Machine-learning estimates, not calculations

compound; method; remark; result
monoclinic HfSe3(10-1)/cubic InP(110) junction; ML-predicted r2SCAN+rVV10; -; ideal work of separation (W_sep) 0.59 J/m^2
cubic Mo3Si(100)/orthorhombic Zr3AlN(021) junction; ML-predicted r2SCAN+rVV10; -; ideal work of separation (W_sep) 4.01 J/m^2
Fm-3m GeTe(110) on R-3m KNdS2(10-14); ML-predicted r2SCAN+rVV10; -; ideal work of separation (W_sep) 0.45 J/m^2
Cd(0001)/Ru-terminated RuSi(111); ML-predicted r2SCAN+rVV10; this method has passed no lab check, and failed one on pairs that react; separation work 2.23 J/m^2
rhombohedral B13C2(01-15)/tetragonal Ba2Nb5O9(001) junction; ML-predicted r2SCAN+rVV10; -; ideal work of separation (W_sep) 2.09 J/m^2
Fd-3m YNi2(100) on I4/mmm WSi2(001); ML-predicted r2SCAN+rVV10; -; ideal work of separation (W_sep) 3.93 J/m^2
Pnma YFeO3(110) on R-3c NdAlO3(0001); ML-predicted r2SCAN+rVV10; -; ideal work of separation (W_sep) 3.15 J/m^2
orthorhombic K2Se3(110)/cubic PbS(111) junction; ML-predicted r2SCAN+rVV10; -; ideal work of separation (W_sep) 0.53 J/m^2
cubic HoRh(110)/monoclinic Ag2SiS3(001) junction; ML-predicted r2SCAN+rVV10; this method failed a lab check: work of separation; ideal work of separation (W_sep) 1.86 J/m^2
cubic NiAl(110)/rhombohedral NaInSe2(10-11) junction; ML-predicted r2SCAN+rVV10; this method failed a lab check: work of separation; ideal work of separation (W_sep) 0.57 J/m^2
P212121 Ag2GeO3(001) on P43212 ZnP2(001); ML-predicted r2SCAN+rVV10; -; ideal work of separation (W_sep) 1.34 J/m^2
orthorhombic Nb5B6(010)/tetragonal LuVO4(110) junction; ML-predicted r2SCAN+rVV10; this method failed a lab check: work of separation; ideal work of separation (W_sep) 2.24 J/m^2
I4/mmm Ba3In2O6(001) on P-4m2 HgCdTe2(001) [zincblende (100)]; ML-predicted r2SCAN+rVV10; -; ideal work of separation (W_sep) 0.34 J/m^2
monoclinic HfSe3(001)/orthorhombic NdRhO3(100) junction; ML-predicted r2SCAN+rVV10; -; ideal work of separation (W_sep) 0.64 J/m^2
Be(0001)/LiF(001); ML-predicted r2SCAN+rVV10; this method failed a lab check: a work of adhesion's change between two substrates; separation work 0.33 J/m^2
tetragonal ZrAl3(101)/hexagonal Nb2AlC(0001) junction; ML-predicted r2SCAN+rVV10; -; ideal work of separation (W_sep) 3.92 J/m^2